Machine-learning estimates, not calculations

[surrogate HSE06] wurtzite BeO [P63mc], Ti-on-Be substitution paired with the Ga_O substitutional defect at nearest-neighbour distance: complex binding energy for total charge -2 = 2.45 eV
[ML-estimated HSE06] orthorhombic Si2N2O, nearest-neighbour configuration of a single O atom replacing N and one Cl atom in place of a host N atom: pair binding energy for a Fermi level at the valence band's top = -1.28 eV
[ML-estimated HSE06] polar orthorhombic HfO2, first-neighbour pair formed by substitutional B on the Hf site and a single Be atom replacing Hf: binding energy evaluated at the conduction band's bottom = -0.25 eV
[ML-predicted HSE06] In0.5Ga0.5As, with In and Ga in alternate (001) planes (the real alloy is mostly random), K_In-Li_i pair: binding energy (positive if they attract) (between neutral defects) = 0.97 eV